Formula	Space group	System	Theory	Remark	Result
non-crystalline Te83As10Ge7	-	-	ML-r²SCAN+rVV10	a learned potential made the glass	ΔE_f 0.11 eV per atom
β-Al0.75Ga1.25O3/β-Al0.5In0.5GaO3 on β-In0.25Ga1.75O3(010)	-	-	an ML model of a dielectric-dependent hybrid with spin–orbit coupling	this method failed a lab check	barrier height for electrons going from β-Al0.75Ga1.25O3 to β-Al0.5In0.5GaO3 -0.76 eV
BaZr4N6	Cmcm	-	ML-r²SCAN	-	estimated E_g 0.84 eV
cubic CdTe(110)/orthorhombic Sr2Ge(001) heterojunction	-	-	ML-r²SCAN+rVV10 with HSE06 band edges	-	barrier height for holes going from CdTe to Sr2Ge -1.17 eV
InTaO	P4mm	(110) surface	ML-r²SCAN	-	work function φ 3.94 eV
ordered Mg0.5Cd0.5O	P4/mmm	(110) facet, from the bulk band edges	ML-HSE06	-	ionization energy 5.19 eV
hexagonal WS2(0001)/rhombohedral RbLaO2(10-14) heterojunction	-	-	ML-r²SCAN+rVV10 with HSE06 band edges	-	barrier height for holes going from WS2 to RbLaO2 -0.16 eV
K2Sc4CuAgSe8	P-1	-	ML-r²SCAN	-	estimated E_g 1.12 eV
MnHBr2	Cm	-	ML-r²SCAN+U+rVV10	-	estimated E_g 3.16 eV
HoNbO4	C2/c	-	ML-r²SCAN	-	B_0 157 GPa
PbThN	P4/nmm	-	ML-HSE06	-	estimated E_g 0.00 eV
KBe2F5	C2	-	ML-HSE06	-	high-frequency dielectric constant ε_∞ 1.86
cubic Ca3BiN(110)/cubic Ge(100) heterojunction	-	-	ML-r²SCAN+rVV10 with HSE06 band edges	-	barrier height for holes going from Ca3BiN to Ge -0.11 eV
non-crystalline Na2O–HfO2–ZrO2–MgO (34.2 mol% Na2O, 22.8 mol% HfO2, 22.8 mol% ZrO2, 20.1 mol% MgO)	-	-	ML-r²SCAN with HSE06's shift	a learned potential made the glass; this method failed a lab check	estimated optical gap E_opt from Tauc extrapolation 4.91 eV
Ni8Rh6Zn	P-1	(10-3) facet	ML-r²SCAN	-	γ_surf 2.01 J m-2
largely disordered LuAu on amorphous Al2O3 with 4.5 O/nm² between them	-	-	ML-r²SCAN	a learned potential made the glass	ideal work of separation with unrelaxed surfaces 3.80 J m-2